Output of a DFT surrogate for possibly hypothetical materials (not first-principles results).

PtHfTiO6 [P312] was studied in ML-hybrid DFT (HSE06), where its estimated smallest direct band-gap energy Eg,dir equals 3.34 eV. Within ML-hybrid DFT (HSE06), Ac4Be3O9 [P21] is found to have an estimated smallest direct band-gap energy Eg,dir of 5.33 eV. Hg11Cd15Te20Se6 [R3m] was studied in ML-hybrid DFT (HSE06), where its estimated smallest direct band-gap energy Eg,dir equals 0.75 eV. Within ML-r2SCAN+rVV10, Cs3Y3USe8 [R-3m] is found to have an estimated smallest direct band-gap energy Eg,dir of 0.72 eV. Within ML-hybrid DFT (HSE06), Mn3FeZn2(VO4)6 [P1] is found to have an estimated smallest direct band-gap energy Eg,dir of 1.95 eV. CsSn3As3 [Pnma] was studied in ML-r2SCAN+rVV10, where its estimated smallest direct band-gap energy Eg,dir equals 0.88 eV. Ca2OSe [C2/m] was studied in ML-DFT (r2SCAN), where its estimated smallest direct band-gap energy Eg,dir equals 2.99 eV. Li3Sr2TaN4 [Pnnm] was studied in ML-hybrid DFT (HSE06), where its estimated smallest direct band-gap energy Eg,dir equals 3.42 eV. W3Se2S12 [P1] was studied in ML-hybrid DFT (HSE06), where its estimated smallest direct band-gap energy Eg,dir equals 2.19 eV. BeThN2 [Pna21] was studied in ML-r2SCANh, where its estimated smallest direct band-gap energy Eg,dir equals 2.94 eV. Within ML-r2SCAN+rVV10, ordered Rb0.5Li0.5AcTe0.5S1.5 [C2/c] is found to have an estimated smallest direct band-gap energy Eg,dir of 2.43 eV. TlS2 [Pbcn] was studied in ML-r2SCAN+rVV10, where its estimated smallest direct band-gap energy Eg,dir equals 1.27 eV.